According to ML-hybrid DFT (HSE06), Ba2V6PbO12 [I41/a] has an electronic permittivity of 5.3.

At the ML-hybrid DFT (HSE06) level, AgYBaH6 [No. 163] shows an electronic permittivity of 4.5.

At the ML-hybrid DFT (HSE06) level, PtBa2H4 [No. 136] shows an electronic permittivity of 5.2.

According to ML-r2SCAN+U and HSE06, Ti5Rb2O13 [No. 107] has an electronic permittivity of 3.5.

At the ML-DFT (r2SCAN) level, NaAlBi2Se5 [P1] shows an electronic permittivity by r2SCAN of 9.

At the ML-DFT (r2SCAN) level, ZrBiPO6 [No. 163] shows an electronic permittivity of 4.7.

According to ML-r2SCAN+U and HSE06, FeSeO3F [No. 14] has an electronic permittivity of 3.8.

According to ML-r2SCAN and r2SCAN+rVV10, CaSrBaTe3 [No. 14] has an electronic permittivity of 5.6.

According to ML-DFT (r2SCAN), Al8Ag7TlO16 [No. 146] has an electronic permittivity by r2SCAN of 4.3.

According to ML-DFT (r2SCAN), TaMg2N3 [No. 5] has an electronic permittivity by r2SCAN of 6.5.

According to ML-hybrid DFT (HSE06), NbAgTeO6 [No. 163] has an electronic permittivity of 4.1.

According to ML-r2SCANh, Zr2CaBaO6 [No. 123] has an electronic permittivity of 4.2.

According to ML-r2SCAN and r2SCAN+rVV10, ordered ZnTe0.5S1.5 [No. 2] has an electronic permittivity of 7.3.

At the ML-DFT (r2SCAN) level, PbS5 [No. 11] shows an electronic permittivity by r2SCAN of 10.

According to ML-DFT (r2SCAN), ordered Hf0.5Zr0.5O2 [No. 109] has an electronic permittivity of 4.5.

At the ML-hybrid DFT (HSE06) level, MnH2Te2O6 [No. 14] shows an electronic permittivity of 3.4.

According to ML-r2SCAN and HSE06, CoGeH2SeS3O3 [No. 2] has an electronic permittivity of 4.1.

According to ML-hybrid DFT (HSE06), La4Si2O7S3 [No. 141] has an electronic permittivity of 4.5.

According to ML-r2SCAN and HSE06, zinc pyrovanadate [No. 227] has an electronic permittivity of 6.9.

According to ML-DFT (r2SCAN), SnGa7ErLiS11 [No. 2] has an electronic permittivity of 6.0.

According to ML-hybrid DFT (HSE06), MnSiAs2O6 [No. 2] has an electronic permittivity of 3.0.

At the ML-hybrid DFT (HSE06) level, Ru4Fe3Mn3O10F8 [No. 176] shows an electronic permittivity of 4.9.

At the ML-r2SCAN and r2SCAN+rVV10 level, Rb3Cr2Br9 [R-3c] shows an electronic permittivity of 3.6.

According to ML-r2SCAN+U and HSE06, V4FeNiO12 [No. 65] has an electronic permittivity of 4.6.